ML-r²SCAN and HSE06 gives La6NiGe2S14 [P3] an electronic permittivity of 6.30. ML-r²SCAN+rVV10 gives C15F14Zn5 [P21] an energy of formation of -1.03 eV per atom. ML-r²SCAN on a learned potential's paths predicts that migration of the C vacancy in magnesium titanium vanadium carbide (Mg6Ti3V6C10) [P-31m] (path: the easiest) has a migration barrier of 2.42 eV. ML-DFT-r2SCAN predicts that Sc5Zn2CdFe14Pt6 [Immm] has a bulk modulus of 146 GPa.